Output of a DFT surrogate for known or invented materials (not first-principles results).

Formula	Symmetry	Case	Functional	Result
BMn₃O₈	No. 166	at 300 K	ML-r2SCAN+U+rVV10	isotopically pure κ_ph 57 W/m-K
CdLaAgTe₃	No. 11	at 300 K	ML-r2SCAN+rVV10	isotopically pure κ_ph 0.9 W/m-K
V2CrCoO8	Imma	at 300 K	ML-r2SCAN+U+rVV10	isotopically pure κ_ph 19 W/m-K
MgHgTeSe	No. 9	at 300 K	ML-r2SCAN+rVV10	isotopically pure κ_ph 0.7 W/m-K
Be₅Se₄S	No. 82	temperature: 300	ML-DFT-r2SCAN	average LTC at 300 K excluding isotope scattering, from r2SCAN Boltzmann transport calculations 77 W/m-K
BaSrSn	No. 216	temperature: 300	ML-r2SCAN+rVV10	average LTC at 300 K excluding isotope scattering, from r2SCAN Boltzmann transport calculations 2.5 W/m-K
BiZn₃O₂(SeO₃)₂I	No. 59	at 300 K	ML-r2SCAN+rVV10	isotopically pure κ_ph 1.5 W/m-K
AgMgAlSe₃	No. 8	-	ML-DFT-r2SCAN	average LTC at 300 K excluding isotope scattering, from r2SCAN Boltzmann transport calculations 1.9 W/m-K
BiGeC₂NH₈S₄	No. 4	-	ML-DFT-r2SCAN	average LTC at 300 K excluding isotope scattering, from r2SCAN Boltzmann transport calculations 1.1 W/m-K
Mg2TeSe	P-4m2	at 300 K	ML-DFT-r2SCAN	isotopically pure κ_ph 15 W/m-K
wurtzite-kesterite silver zinc tin sulfide	-	-	ML-DFT-r2SCAN	average LTC at 300 K excluding isotope scattering, from r2SCAN Boltzmann transport calculations 0.7 W/m-K
LaCoF₅	No. 148	at 300 K	ML-r2SCAN+U	isotopically pure κ_ph 1.9 W/m-K
Ca₂Ge₇O₁₆	No. 117	-	ML-DFT-r2SCAN	average LTC at 300 K excluding isotope scattering, from r2SCAN Boltzmann transport calculations 2.7 W/m-K
C17H18FeO	P1	at 300 K	ML-DFT-r2SCAN	isotopically pure κ_ph 1.8 W/m-K
Rb₃V₃SbN₁₅	No. 2	at 300 K	ML-DFT-r2SCAN	isotopically pure κ_ph 0.9 W/m-K
Li5InS4	P21/m	at 300 K	ML-DFT-r2SCAN	isotopically pure κ_ph 1.4 W/m-K
ZrHg₂Zn₂Te₅	No. 119	-	ML-r2SCAN+rVV10	average LTC at 300 K excluding isotope scattering, from r2SCAN Boltzmann transport calculations 0.7 W/m-K
C₈H₇NO₂S	No. 14	at 300 K	ML-r2SCAN+rVV10	isotopically pure κ_ph 1.5 W/m-K
Lu₂CdS₄ thiospinel	-	at 300 K	ML-DFT-r2SCAN	isotopically pure κ_ph 6 W/m-K
lithium aluminum oxide	No. 166	-	ML-DFT-r2SCAN	average LTC at 300 K excluding isotope scattering, from r2SCAN Boltzmann transport calculations 25 W/m-K
Li6Zn10MoO16	R3m	at 300 K	ML-r2SCAN+U	isotopically pure κ_ph 8 W/m-K
rhombohedral perovskite lanthanum cobaltite	-	at 300 K	ML-DFT-r2SCAN	isotopically pure κ_ph 4 W/m-K
Mg₃CoFeS₅	No. 84	temperature: 300	ML-r2SCAN+rVV10	average LTC at 300 K excluding isotope scattering, from r2SCAN Boltzmann transport calculations 5 W/m-K
Rb₃Ag(SeO₄)₂	No. 164	at 300 K	ML-DFT-r2SCAN	isotopically pure κ_ph 0.6 W/m-K